{"compound": "Al-ended V2AlC(0001) (211 MAX type)–Pt(001) interface", "method": "ML-r²SCAN+rVV10", "remark": "this method failed a lab check", "work of separation [J/m2]": 5.20}
{"compound": "Mo-ended MoC(0001) (tungsten carbide type)–Ir(001) interface", "method": "ML-r²SCAN+rVV10", "remark": "this method failed a lab check", "work of separation [J/m2]": 6.24}
{"compound": "Y2Si2O7(110) (thortveitite type)–Tl(0001) interface", "method": "ML-r²SCAN+rVV10", "remark": "this method failed a lab check", "work of separation [J/m2]": 0.48}
{"compound": "Ni2B(101) (CuAl2 type)–Zr(0001) interface", "method": "ML-r²SCAN+rVV10", "remark": "this method failed a lab check", "work of separation [J/m2]": 4.80}
{"compound": "KBr(110) (rock salt type)–In(101) interface", "method": "ML-r²SCAN+rVV10", "remark": "this method failed a lab check", "work of separation [J/m2]": 0.29}
{"compound": "WC-ended W2C(110) (ζ-Fe2N type)–Pb(001) interface", "method": "ML-r²SCAN+rVV10", "remark": "this method failed a lab check", "work of separation [J/m2]": 1.89}
{"compound": "MgGa2O4(001) (spinel type)–Rh(001) interface", "method": "ML-r²SCAN+rVV10", "remark": "this method failed a lab check", "work of separation [J/m2]": 1.28}
{"compound": "Ni2B(101) (CuAl2 type)–Cd(0001) interface", "method": "ML-r²SCAN+rVV10", "remark": "this method failed a lab check", "work of separation [J/m2]": 2.45}
{"compound": "Ti(0001) on Ti-ended PbTiO3(100) (tetragonal perovskite structure)", "method": "ML-r²SCAN+rVV10", "remark": "this method failed a lab check", "work of separation [J/m2]": 3.16}
{"compound": "V-ended V2AlC(0001) (211 MAX type)–Be(0001) interface", "method": "ML-r²SCAN+rVV10", "remark": "this method failed a lab check", "work of separation [J/m2]": 4.73}
{"compound": "NaF(001) (rock salt type)–Pb(111) interface", "method": "ML-r²SCAN+rVV10", "remark": "this method failed a lab check", "work of separation [J/m2]": 0.25}
{"compound": "CoAl(110) on LiNbO3(11−20) (lithium niobate structure)", "method": "ML-r²SCAN+rVV10", "remark": "this method failed a lab check", "work of separation [J/m2]": 1.38}
{"compound": "LaGaO3(100) (orthorhombic perovskite type)–TiN(001) interface", "method": "ML-r²SCAN+rVV10", "remark": "this method failed a lab check", "work of separation [J/m2]": 1.55}
{"compound": "OsB2(110) (ruthenium diboride type)–Pd(111) interface", "method": "ML-r²SCAN+rVV10", "remark": "this method failed a lab check", "work of separation [J/m2]": 4.07}
{"compound": "PbWO4(001) (scheelite type)–Al(111) interface", "method": "ML-r²SCAN+rVV10", "remark": "this method failed a lab check", "work of separation [J/m2]": 0.69}
{"compound": "Sr-ended SrVO3(001) (cubic perovskite type)–Rh(111) interface", "method": "ML-r²SCAN+rVV10", "remark": "this method failed a lab check", "work of separation [J/m2]": 1.29}
{"compound": "Ir(111) on Ti-ended Ti3AlC2(0001) (312 MAX structure)", "method": "ML-r²SCAN+rVV10", "remark": "this method failed a lab check", "work of separation [J/m2]": 6.26}
{"compound": "GeO2(110) (rutile structure)–Al(111) interface", "method": "ML-r²SCAN+rVV10", "remark": "this method failed a lab check", "work of separation [J/m2]": 1.56}
{"compound": "Ti-ended Ti2AlC(0001) (211 MAX type)–Ce(001) interface", "method": "ML-r²SCAN+rVV10", "remark": "this method failed a lab check", "work of separation [J/m2]": 3.10}
{"compound": "MgF2(100) (rutile type)–Cd(0001) interface", "method": "ML-r²SCAN+rVV10", "remark": "this method failed a lab check", "work of separation [J/m2]": 0.25}
{"compound": "PbWO4(001) (scheelite type)–Rh(001) interface", "method": "ML-r²SCAN+rVV10", "remark": "this method failed a lab check", "work of separation [J/m2]": 1.14}
{"compound": "Ta2C(01−12) (anti-CdI2 type)–Ir(001) interface", "method": "ML-r²SCAN+rVV10", "remark": "this method failed a lab check", "work of separation [J/m2]": 5.28}
{"compound": "Ir(111) on C-ended Ti3AlC(001) (antiperovskite structure)", "method": "ML-r²SCAN+rVV10", "remark": "this method failed a lab check", "work of separation [J/m2]": 4.88}
{"compound": "La2SiO5(100) (X1 oxyorthosilicate type)–Fe(110) interface", "method": "ML-r²SCAN+rVV10", "remark": "this method failed a lab check", "work of separation [J/m2]": 1.30}
{"compound": "RuSi(110) (caesium chloride type)–Ir(111) interface", "method": "ML-r²SCAN+rVV10", "remark": "this method failed a lab check", "work of separation [J/m2]": 4.57}
{"compound": "B-ended AlB2(10−14) (aluminium diboride type)–Hf(0001) interface", "method": "ML-r²SCAN+rVV10", "remark": "this method failed a lab check", "work of separation [J/m2]": 4.20}
{"compound": "Ti-ended TiB2(0001) (aluminium diboride type)–Ti(0001) interface", "method": "ML-r²SCAN+rVV10", "remark": "this method failed a lab check", "work of separation [J/m2]": 4.74}
{"compound": "NiAl(110) on PbWO4(101) (scheelite structure)", "method": "ML-r²SCAN+rVV10", "remark": "this method failed a lab check", "work of separation [J/m2]": 0.58}
{"compound": "Cu3Au(111) on Mo2N(001) (anti-anatase structure)", "method": "ML-r²SCAN+rVV10", "remark": "this method failed a lab check", "work of separation [J/m2]": 2.88}
{"compound": "WSi2(110) (molybdenum disilicide type)–V(110) interface", "method": "ML-r²SCAN+rVV10", "remark": "this method failed a lab check", "work of separation [J/m2]": 5.14}
{"compound": "Mo(110) on NiSi2(110) (fluorite structure)", "method": "ML-r²SCAN+rVV10", "remark": "this method failed a lab check", "work of separation [J/m2]": 4.24}
{"compound": "Si3N4(0001) (α-silicon nitride structure)–CuZn(110) interface", "method": "ML-r²SCAN+rVV10", "remark": "this method failed a lab check", "work of separation [J/m2]": 1.62}